Estimates, from a fitted model

compound | ML-estimated energy gap [electronvolts]
BaSi(PO4)2 (C2/m) = 7.9
Sr2As0.8P1.2Se5 = 1.9
Na2SrGeSe4 = 2.7
Na3GaO0.3Se2.7 = 2.8
K4Fe0.4Pb0.6O3 (Cc) = 1.8
H8MoC8O4F2 = 3.2
Tl1.97Cs0.03SeS3 = 1.7
Al0.73In0.27P = 2.4
K2SrSnSe4 = 2.5
VOBr0.05Cl0.95 = 2.0
Cs2Sc2Sb2O7 (P-3m1) = 3.6
La4PBrO8 = 5.2
LuS2F3 = 3.4
K4Hf3S14.7Se0.3 = 2.5
Ba3La2(PS4)4 (Pbcn) = 3.6
Li0.09Ag0.91AsSe2 = 1.4
In0.85Ga0.15As0.7Sb0.3 (F-43m) = 0.30
LiCaSb = 1.4
Pb0.89Sr0.11Se = 0.46
Pb4InIr0.8Ru0.2O8 = 1.0
RbSm6InHg3S14 = 2.3
ZnGaBiS = 0.68
K9As13S24 = 2.2
Tb2AsSc2O8 = 4.5
Ba2Ga2GeSe7 = 2.4
Sr0.1Pb0.9F2 = 5.6
CsLi2P = 1.7
Cs0.5Rb1.5MnS2 = 2.9
Co(ClO3)2 = 4.6
Ge5H5SNO5 = 3.4
Cs2AgBiBr3.9I2.1 = 2.2
KAsSe2O7 = 4.6